Estimates for ideal, clean interfaces

{"compound": "TiSi(210) on a CsPbF3(110) substrate", "method": "ML-r²SCAN+rVV10", "remark": "this method failed a lab check: work of separation", "W_sep [J/m^2]": 0.96}
{"compound": "Fm-3m NiSi2(110) on Pm-3m ZrRh3(100)", "method": "ML-r²SCAN+rVV10", "W_sep [J/m^2]": 4.46}
{"compound": "OsSb2(010) on a CuInS2(101) substrate", "method": "ML-r²SCAN+rVV10", "W_sep [J/m^2]": 0.91}
{"compound": "Fm-3m PaN(100) on R-3c Al2O3(11-23)", "method": "ML-r²SCAN+rVV10", "remark": "this method failed a lab check: work of separation", "W_sep [J/m^2]": 1.76}
{"compound": "Cmcm Pd3S(110) on Fm-3m NbC(100)", "method": "ML-r²SCAN+rVV10", "W_sep [J/m^2]": 2.24}
{"compound": "CsICl2(10-11) on a La2O2S(01-11) substrate", "method": "ML-r²SCAN+rVV10", "W_sep [J/m^2]": 0.74}
{"compound": "PrH2(110) on a rhombohedral LaAlO3(10-14) substrate", "method": "ML-r²SCAN+rVV10", "remark": "this method failed a lab check: work of separation", "W_sep [J/m^2]": 1.68}
{"compound": "Nb2GaC(0001) on a BiAlO3(11-20) substrate", "method": "ML-r²SCAN+rVV10", "remark": "this method failed a lab check: work of separation", "W_sep [J/m^2]": 3.82}
{"compound": "Sr-terminated orthorhombic perovskite-type SrZrO3(010)–Al3Sc(111) interface", "method": "ML-r²SCAN+rVV10", "remark": "this method failed a lab check: a work of adhesion's change between two substrates", "W_sep [J/m^2]": 1.07}
{"compound": "SiO2(100) [P4_12_12] on a GaSb(110) substrate", "method": "ML-r²SCAN+rVV10", "W_sep [J/m^2]": 1.58}
{"compound": "Pnma NiGe(101) on P-1 Bi4O7(010)", "method": "ML-r²SCAN+rVV10", "remark": "this method failed a lab check: work of separation", "W_sep [J/m^2]": 0.99}
{"compound": "P21/m TaSe3(10-2) on P63/mmc Ru(0001)", "method": "ML-r²SCAN+rVV10", "W_sep [J/m^2]": 2}
{"compound": "NdMg2(100) on a TiAlN2(110) [rock salt (100)] substrate", "method": "ML-r²SCAN+rVV10", "W_sep [J/m^2]": 1.6}
{"compound": "R-3m PdCoO2(0001) on Cmcm InBr(010)", "method": "ML-r²SCAN+rVV10", "remark": "this method failed a lab check: work of separation", "W_sep [J/m^2]": 1.98}
{"compound": "NiSi(011) on an As(0001) substrate", "method": "ML-r²SCAN+rVV10", "W_sep [J/m^2]": 1.05}
{"compound": "TaN(10-10) [P-6m2] on a Cu2SiS3(010) substrate", "method": "ML-r²SCAN+rVV10", "remark": "this method failed a lab check: work of separation", "W_sep [J/m^2]": 0.58}